Crystal & Space group & Theory & Average acoustic velocity [km/s] \\
\hline
titanium iron molybdenum sulfide Ti$_{4}$FeMo$_{15}$S$_{40}$ & Imm2, orthorhombic & ML-r2SCAN+rVV10 & 3.05 \\
calcium selenide Ca$_{7}$Se$_{10}$ & R$\bar{3}$m, rhombohedral & ML-r2SCAN+rVV10 & 2.64 \\